Properties predicted by machine learning for materials that may not exist

compound, symmetry, case, functional, remark, result
(001)-oriented HgCdS₂ surface, P4̄m2, -, ML-r2SCAN+rVV10, -, ionization energy 5.96 eV
C₁₁H₁₂N₂O₂, P2₁, -, ML-r2SCAN+rVV10, -, effective hole mass 8.3 m₀
GeTcO₄, Cmmm, -, ML-r2SCAN, -, ΔH_f -1.73 eV atom⁻¹
1L-ZrNCl/TiN(100) interface, -, -, ML-r2SCAN+rVV10 with HSE06 band edges, this method failed a lab check, Schottky barrier height for electrons -0.04 eV
Ac₂MnN₅, P4̄, -, "ML-r2SCAN, quasi-harmonic to first order", -, r2SCAN-calculated average linear thermal expansivity at T = 300 K 10.6 ppm/°C
Yb3Pt4, R-3, (10-11) surface, ML-r2SCAN, -, surface formation energy 1.35 J/m2
Cu₃Zr₂As₂S₃, R3m, -, ML-r2SCAN, -, bulk modulus K 91 GPa
amorphous As84Mg16 oxide, -, -, ML-r2SCAN+rVV10, a learned potential made the glass, formation energy per atom (E_form) -1.69 eV atom⁻¹